Machine-learning estimates, not calculations

Q: What does ML-r²SCAN+rVV10 give for a film of Ba3P4 (110) [Fdd2] on cadmium sulfide (110) [F-43m]?
A: The work of separation is 0.68 J/m².

Task: estimate the ML-r²SCAN+rVV10 result for Pnnm FeSe2(101) on P21/c As2Se3(010).
Answer: work of separation 0.36 J/m²

Q: What does ML-r²SCAN+rVV10 give for a film of calcium cyanamide (01-12) [R-3m] on RbLaSe2 (10-14) [R-3m]?
A: The work of separation is 0.39 J/m².

Task: estimate the ML-r²SCAN+rVV10 result for lithium oxide (110) covered by ruthenium aluminide (110) (remark: this method failed a lab check: a work of adhesion's change between two substrates).
Answer: work of separation 1.41 J/m²

Q: What does ML-r²SCAN+rVV10 give for Ta(110) on NbC(110) (rock salt structure) (remark: this method has passed no lab check, and failed one on pairs that react)?
A: The work of separation is 5.17 J/m².

Task: estimate the ML-r²SCAN+rVV10 result for Fdd2 Y3Ge5(001) on Fm-3m Al(100).
Answer: work of separation 2.05 J/m²

Task: estimate the ML-r²SCAN+rVV10 result for Pnma SrCaGe(100) on F-43m AlSb(111)B.
Answer: work of separation 1.39 J/m²

Q: What does ML-r²SCAN+rVV10 give for Ce(001) on HfO2(001) (baddeleyite structure) (remark: this method failed a lab check: a work of adhesion's change between two substrates)?
A: The work of separation is 2.09 J/m².

Q: What does ML-r²SCAN+rVV10 give for P6/mmm YCu5(10-10) on I-42d ZnGeP2(110) (remark: this method failed a lab check: work of separation)?
A: The work of separation is 2.33 J/m².

Task: estimate the ML-r²SCAN+rVV10 result for a film of rhodium silicide (100) [P213] on zirconium digermanide (010) [Cmcm].
Answer: work of separation 2.61 J/m²

Task: estimate the ML-r²SCAN+rVV10 result for a film of lithium fluoride (100) [Fm-3m] on cobalt aluminate (110) [Fd-3m].
Answer: work of separation 0.73 J/m²

Task: estimate the ML-r²SCAN+rVV10 result for a film of tantalum dioxide (110) [P42/mnm] on lead (100) [Fm-3m].
Answer: work of separation 0.75 J/m²

Task: estimate the ML-r²SCAN+rVV10 result for a film of tin (101) [I41/amd] on ruthenium (10-10) [P63/mmc].
Answer: work of separation 3.43 J/m²

Task: estimate the ML-r²SCAN+rVV10 result for Pm-3m TiRu(100) on Im-3m Ir3Ge7(100).
Answer: work of separation 4.09 J/m²

Q: What does ML-r²SCAN+rVV10 give for Ca-terminated calcium stannate (010) covered by hafnium (0001) (remark: this method failed a lab check: a work of adhesion's change between two substrates)?
A: The work of separation is 1.95 J/m².

Task: estimate the ML-r²SCAN+rVV10 result for a film of pentatitanium trisilicide (10-11) [P63/mcm] on manganese telluride (0001) [P63/mmc] (remark: this method failed a lab check: work of separation).
Answer: work of separation 1.69 J/m²

Q: What does ML-r²SCAN+rVV10 give for a film of YbIn (111) [Pm-3m] on HoMg (110) [Pm-3m]?
A: The work of separation is 2.02 J/m².

Task: estimate the ML-r²SCAN+rVV10 result for a film of LaPb3 (100) [Pm-3m] on Li2CeP2 (0001) [P-3m1] (remark: this method failed a lab check: work of separation).
Answer: work of separation 0.91 J/m²

Task: estimate the ML-r²SCAN+rVV10 result for zirconium carbide (110) covered by cerium (111) (remark: this method has passed no lab check, and failed one on pairs that react).
Answer: work of separation 3.72 J/m²

Task: estimate the ML-r²SCAN+rVV10 result for a film of Mo3Ga (100) [Pm-3n] on strontium nitride iodide (0001) [R-3m] (remark: this method failed a lab check: work of separation).
Answer: work of separation 0.59 J/m²

Q: What does ML-r²SCAN+rVV10 give for a film of tantalum carbide (100) [Fm-3m] on Zr5Si3 (10-10) [P63/mcm]?
A: The work of separation is 3.24 J/m².

Q: What does ML-r²SCAN+rVV10 give for a film of HgCdO2 (100) [C2/m] on scandium(III) telluride (001) [Fddd]?
A: The work of separation is 1.08 J/m².

Task: estimate the ML-r²SCAN+rVV10 result for a film of ruthenium aluminide (110) [Pm-3m] on lead (100) [Fm-3m].
Answer: work of separation 2.18 J/m²

Task: estimate the ML-r²SCAN+rVV10 result for P63/mmc Cr2AlC(0001) on P63mc CdS(0001)A (remark: this method failed a lab check: work of separation).
Answer: work of separation 2.7 J/m²

Q: What does ML-r²SCAN+rVV10 give for a film of palladium silicide (10-10) [P-62m] on Cu3Al (100) [Pmmn]?
A: The work of separation is 3.11 J/m².

Task: estimate the ML-r²SCAN+rVV10 result for a film of Ta5B6 (010) [Cmmm] on dirhodium phosphide (110) [Fm-3m].
Answer: work of separation 4.46 J/m²

Q: What does ML-r²SCAN+rVV10 give for Im-3m K(111) on Pm-3m AuZn(100)?
A: The work of separation is 1.29 J/m².

Task: estimate the ML-r²SCAN+rVV10 result for Pm-3m HoRh(110) on I-42d CuInSe2(110) (remark: this method failed a lab check: work of separation).
Answer: work of separation 1.94 J/m²

Task: estimate the ML-r²SCAN+rVV10 result for a film of VNi3 (101) [I4/mmm] on lithium oxide (111) [Fm-3m] (remark: this method failed a lab check: work of separation).
Answer: work of separation 1.55 J/m²

Task: estimate the ML-r²SCAN+rVV10 result for a film of Pd7Se2 (001) [P21/c] on LaMg (100) [Pm-3m].
Answer: work of separation 4.48 J/m²

Q: What does ML-r²SCAN+rVV10 give for a film of PdCoO2 (0001) [R-3m] on SrAg5 (0001) [P6/mmm]?
A: The work of separation is 3.55 J/m².

Task: estimate the ML-r²SCAN+rVV10 result for a film of Ti9Se2 (010) [Pbam] on cadmium selenide (10-10) [P63mc] (remark: this method failed a lab check: work of separation).
Answer: work of separation 1.23 J/m²